Output of a DFT surrogate (not simulated directly).

Formula  Space group  System  Theory  Result
tungsten  Pm3̄n, No. 223  dilute Fe solute  ML-r2SCAN meta-GGA  solution energy referenced to the solute's elemental chemical potential 0.68 eV
Ca₂Mn₂Zn  Immm, No. 71  -  ML-r2SCAN meta-GGA  bare plasma frequency ω_pl 2.76 eV